Estimates for ideal, clean interfaces

{"formula": "Y3Ge5 (010) [Fdd2] on a Bi2Ir2O7 (100) [Fd-3m] substrate", "xc": "surrogate r2SCAN+rVV10", "W_sep [J/m^2]": 2.59}
{"formula": "CuZn (110) coating on ZnAl2O4 (001) (spinel structure)", "xc": "surrogate r2SCAN+rVV10", "remark": "this method failed a lab check: a work of adhesion's change between two substrates", "W_sep [J/m^2]": 0.88}
{"formula": "PtTe (0001) [R-3m] on a PtCoO2 (01-12) [R-3m] substrate", "xc": "surrogate r2SCAN+rVV10", "W_sep [J/m^2]": 0.92}
{"formula": "ScRh3 (110) [Pm-3m] on a VH2 (111) [Fm-3m] substrate", "xc": "surrogate r2SCAN+rVV10", "W_sep [J/m^2]": 3.32}
{"formula": "I4/mcm Mo5Ge3(110) on Pm-3m CoGa(110)", "xc": "surrogate r2SCAN+rVV10", "W_sep [J/m^2]": 3.32}
{"formula": "ZrTe (11-20) [P-6m2] on a TmAu (111) [Pm-3m] substrate", "xc": "surrogate r2SCAN+rVV10", "W_sep [J/m^2]": 1.84}
{"formula": "Mo(110) on WC-ended W2C(110) (ζ-Fe2N structure)", "xc": "surrogate r2SCAN+rVV10", "remark": "this method has passed no lab check, and failed one on pairs that react", "W_sep [J/m^2]": 5.2}
{"formula": "CuAlS2 (101) [I-42d] on a GaP (110) [F-43m] substrate", "xc": "surrogate r2SCAN+rVV10", "W_sep [J/m^2]": 0.66}